Estimated by a model fitted to DFT

formula & space group & system & theory & migration barrier [eV] \\
\hline
zinc blende ZnS & - & Zr interstitial migration, q=+4 & ML-HSE06 & 1.79 \\
anatase TiO$_{2}$ & - & Fe interstitial migration, q=+1 & ML-predicted HSE06 & 0.72 \\
polar orthorhombic HfO$_{2}$ & - & C interstitial migration, q=+2 & ML-predicted HSE06 & 1.16 \\
3C-SiC & - & V$_\text{Si}$-mediated Ca$_\text{Si}$ diffusion, q=-4 & ML-HSE06 & 4.36 \\
BeO & P63mc & Cl migration by the vacancy mechanism, wurtzite, on O's site, paired with a vacancy of O, charge +3 & surrogate r2SCAN & 2.65 \\
WSe2 & P63/mmc & Fe migration by the interstitial mechanism, bulk 2H, charge +1 & ML-HSE06 & 0.8 \\
rock salt TiN & - & V$_\text{Ti}$-mediated O$_\text{Ti}$ diffusion & estimated r2SCAN & 4.33 \\